Calculated results with some random noise added

According to approximate HSE, C on O's site next to Si on Hf's site in HfO2 (space group Pca21) (remark: some electrons of C_O–Si_Hf(-4) may be the host's own) has a binding energy Eb (C_O⁻² + Si_Hf⁻² -> (C_O–Si_Hf)⁻⁴, isolated defects minus complex) of 0.11 eV.